crystal	symmetry	case	theory	result
TlSc(BO3)2	R-3	-	ML-r²SCAN shifted to the HSE06 gap	onset of direct absorption at 1 per μm 4.5 eV
In0.25Al0.75N/Al0.0625Ga0.9375N on GaN(0001)	-	-	ML-HSE06 with spin–orbit coupling	predicted second layer's gap 3.4 eV
Be(BH4)2	I4122	-	ML-r²SCAN shifted to the HSE06 gap	Abbe number 51
Ba2IrN	Immm	-	ML-r²SCAN+rVV10	interband ε2 (0.75 eV) 14
Y4Bi2SbTe	P-3c1	-	ML-r²SCAN+rVV10	bulk over shear modulus 1.6
Sc4Pd2Ga	R-3m	-	ML-r2SCAN	lowest plasma frequency 2.5 eV
Ir2Au3	P63/mmc	-	ML-r2SCAN	absorption of a small sphere in water (700 to 1350 nm) 3.0 μm²/μm³
silver gallium disulfide (AgGaS2)	P2/m	(10-2) slab, from the bulk band edges	ML-HSE06	electron affinity 4.4 eV
CsK4Tl12Cl21	C2/m	-	ML-r²SCAN+rVV10	density 4.8 g/cm³
SrZn4F12	P-6	-	ML-r2SCAN	permittivity at 633 nm (ε1) 0
Hf2AlZnIn	Cmmm	-	ML-r2SCAN	interband ε2 (0.75 eV) 35
K3TlLa2O6	Fmmm	-	ML-r2SCAN	transverse sound speed 2.4 km/s